CeTaIr(10-10) [P6_3/mmc] / ML-r2SCAN / workfunction 2.76 eV
Co9Te4Se8 [P4/mmm] / ML-HSE06 / predicted energy band gap 0.00 eV
Hg0.6875Zn0.1875Cd0.125S0.0625Te0.9375/CdSe heterojunction grown on CdTe(110) / ML-HSE06 with spin–orbit coupling (remark: this method failed a lab check) / conduction band discontinuity ΔE_c (positive if higher in CdSe) 0.07 eV
interface between BaMg and a-Al2O3 / ML-r2SCAN (remark: a learned potential made the glass) / unrelaxed interfacial separation energy per unit area 2.19 J/m2
Ba2Cr2OGe2F2 [I4/mmm] / ML-r2SCAN / plasma energy 1.74 eV
MnCu14Al(211) [Amm2] / ML-r2SCAN / workfunction 4.61 eV
CaCu2Si2(001) [I4/mmm] / ML-r2SCAN / surface formation energy 1.55 J/m2
bromine in copper at 650 K / ML-r2SCAN / ΔG_seg at grain boundaries -1.13 eV
C10H12N2O2 [P-1] / ML-HSE06 / predicted energy band gap 3.77 eV
PbAuBi [Pnma] / ML-HSE06 / predicted energy band gap 0.00 eV
Na2Ca5B4N8 [C2/c] / ML-HSE06 / predicted energy band gap 3.62 eV
Ca3Al8IrO16(20-1) [Cm], from the bulk band edges / ML-HSE06 / E_vac − E_VBM 5.30 eV
Sr2CaI6 [C2/m] / ML-HSE06 / ε_∞ 3.38
amorphous La0.9Sr0.1O1.45 on 4H-SiC / ML-r2SCAN with hybrid band edges (remark: a learned potential made the glass; this method failed a lab check) / ΔE_c (barrier for electrons) -0.06 eV
In(101)/LiYF4(112) stack / ML-r2SCAN+rVV10 with HSE06 band edges / Schottky barrier height for electrons 3.64 eV
Cu2(AsO4)Br [C2/c], bromine vacancy migration, ion charge: -1, path: the easiest / ML-r2SCAN on a learned potential's paths / diffusion barrier 0.76 eV
Hg0.125Zn0.875S0.3125Se0.6875/Ge0.84375Si0.15625 heterojunction grown on Ge(110) / ML-HSE06 with spin–orbit coupling (remark: this method failed a lab check) / valence band discontinuity ΔE_v (positive if higher in Hg0.125Zn0.875S0.3125Se0.6875) -1.41 eV
Ba5As2O10 [Cmc2_1] / ML-HSE06 / ε_∞ 3.14
Sc2InFeS6 [Cm] / ML-r2SCAN / r2SCAN electronic dielectric constant 8.4
Ba3GdGe2C6 [P4/m], Ca on Ba's site, in the growth that favours it most / ML-r2SCAN with HSE06 band edges (remark: further charges may be stable) / formation energy ΔE_f with the Fermi level at the center of the bandgap 0.24 eV
Ba2PbSnSe4 [R3], neutral Pb vacancy, Pb-rich / ML-r2SCAN+rVV10 / energy of formation 2.24 eV
amorphous Ta0.57Nb0.43O2.5 / ML-r2SCAN+rVV10 (remark: a learned potential made the glass) / ΔE_form -2.94 eV per atom
amorphous Nb42S37Te21 / ML-r2SCAN (remark: a learned potential made the glass) / static relative permittivity 19.3
GaRuSn4 [I4/mcm], neutral V_Ga, Ga-rich limit / ML-r2SCAN / energy of formation 0.42 eV
SiAs2O7 [P21], neutral O vacancy, O-rich / ML-r2SCAN / energy of formation 1.86 eV
Ca8Mg8(AsO4)7(PO4)F8(20-1) [C2] / ML-r2SCAN / E_vac − E_VBM 6.61 eV
Ba6Y3Sn4AuS20 [P-1] / ML-r2SCAN+rVV10 / electron effective mass 4.0 m_0
K6Np2CuF19 [Pm] / ML-r2SCAN (remark: without LO-TO splitting) / highest phonon wavenumber at q = 0 (without LO–TO splitting) 589 1/cm
strontium gallate [P2_1], O_i / ML-r2SCAN with HSE06 band edges (remark: further charges may be stable) / E(0/+1) - E_VBM 1.12 eV
NaMn2TlSb8Se15 [P4/nmm] / ML-HSE06 / predicted energy band gap 0.83 eV
BiGa(BO3)2(110) [C2] / ML-r2SCAN / surface formation energy 0.72 J/m2
P42/mnm IrO2(100) on P-1 CaGe2O5(10-1) / ML-r2SCAN+rVV10 with HSE06 band edges (remark: this method failed a lab check) / Schottky barrier height for electrons 1.84 eV